Machine-learning estimates, not calculations

{"formula": "A-La2O3", "case": "S atom occupying an O site beside C replacing an O atom", "xc": "surrogate HSE06", "remark": "shallow levels aren't counted", "+6/+4 transition level relative to the CBM (downward) [eV]": 2.71}
{"formula": "zinc-blende GaSb", "sg": "F-43m", "case": "O on Sb's site next to S on Sb's site", "xc": "ML-estimated HSE06", "charge-neutral pair binding energy [eV]": 1}
{"formula": "wurtzite GaN", "sg": "P63mc", "case": "As_N-Hf_Ga pair", "xc": "ML-predicted HSE06", "binding energy of the pair in charge state +1 [eV]": -0.17}
{"formula": "beta-Si3N4", "sg": "P63/m", "case": "complex of yttrium at a silicon site and a vacant silicon site", "xc": "surrogate HSE06", "remark": "shallow levels aren't counted", "-4/-5 thermodynamic level (from VBM) [eV]": 3.95}